GaMnLaO5 (space group Pbam) by ML-r²SCAN+U → bulk modulus 171 GPa
MgGaInSe4 (space group I222), (010) surface by ML-r²SCAN → surface energy 0.4 J/m²